These calculated values have been blurred a little, so none is exact

argutite (GeO2), nearest-neighbour configuration of a single Si atom replacing Ge and As on the Ge sublattice / approximate HSE06 / defect-pair binding energy for As_Ge(+1) + Si_Ge(0) → As_Ge–Si_Ge(+1) -0.15 eV
wurtzite AlN (space group P63mc), carbon in place of one nitrogen atom beside beryllium on the aluminum site / approximate HSE06 / transition level below conduction band (0/-1) 3.75 eV